{"formula": "rhombohedral Ti₃Sc₄O₁₂", "sg": "R3m, rhombohedral", "xc": "ML-HSE06", "electronic permittivity": 4.8}
{"formula": "cubic BeTe(110) with an orthorhombic RuB₂(001) overlayer, fit 2", "xc": "ML-r²SCAN+rVV10 with HSE06 band edges", "remark": "this method failed a lab check", "electron barrier [eV]": 1.6}
{"formula": "orthorhombic potassium tetrafluoroindate", "sg": "Cmcm, orthorhombic", "xc": "ML-r²SCAN", "electronic permittivity": 2.0}
{"formula": "NiSc4Al7Nb3O24", "sg": "Cm", "xc": "ML-r²SCAN", "static dielectric constant": 20}